Surrogate-model predictions

formula, space group, case, theory, remark, result
HfO2, Pca21, "La on Hf's site next to interstitial vanadium (V, which isn't a vacancy)", ML-hybrid DFT (HSE06), -, binding energy (positive if they attract) (La_Hf(-1) + vanadium_i(-3) → La_Hf–vanadium_i(-4)) 0.09 eV
α-Al2O3, -, gallium at an aluminum site next to tin at an aluminum site, ML-predicted HSE06, shallow levels aren't counted, E(-1/-3) − E_VBM 7.68 eV